Estimates for ideal, clean interfaces

surrogate r2SCAN+rVV10 gives cubic PtP$_2$ (100) covered by cubic NaBr (100) a work of separation per unit area of 0.4 J m⁻².
surrogate r2SCAN+rVV10 predicts that P6/mmm YCo5(10-10) on I-42d AgInTe2(110) (remark: this method failed a lab check: work of separation) has a work of separation per unit area of 1.9 J m⁻².
surrogate r2SCAN+rVV10 predicts that inverse perovskite Ti$_3$AlN (100) covered by hexagonal Tm (10$\bar{1}$0) has a work of separation per unit area of 2.6 J m⁻².
surrogate r2SCAN+rVV10 gives β-ThCl$_4$ (100) covered by orthorhombic PtSi (101) (remark: this method failed a lab check: work of separation) a work of separation per unit area of 0.3 J m⁻².
surrogate r2SCAN+rVV10 gives tetragonal Hf$_5$Te$_4$ (100) covered by tetragonal Ta$_2$Se (001) a work of separation per unit area of 0.3 J m⁻².
surrogate r2SCAN+rVV10 gives hexagonal Cd (0001) covered by hexagonal Nb$_2$GaC (0001) a work of separation per unit area of 2.8 J m⁻².
surrogate r2SCAN+rVV10 gives Ag (111) on top of TiC (110) (remark: this method has passed no lab check, and failed one on pairs that react) an interface separation energy of 2.5 J m⁻².
surrogate r2SCAN+rVV10 gives Fm-3m CaF2(111) on P21/m HfSe3(10-1) a work of separation per unit area of 0.4 J m⁻².
surrogate r2SCAN+rVV10 gives tetragonal Ba$_4$As$_2$O (101) covered by cubic YbHg (110) (remark: this method failed a lab check: work of separation) a work of separation per unit area of 1 J m⁻².
surrogate r2SCAN+rVV10 predicts that tetragonal WSi$_2$ (001) covered by hexagonal Ti$_2$GaC (0001) has a work of separation per unit area of 4.7 J m⁻².
surrogate r2SCAN+rVV10 gives CsCl-type TiTc (111) covered by hexagonal Mo$_2$GaC (0001) a work of separation per unit area of 5.1 J m⁻².
surrogate r2SCAN+rVV10 predicts that cubic Cu$_3$VS$_4$ (100) covered by tetragonal BaMoO$_4$ (101) has a work of separation per unit area of 0.7 J m⁻².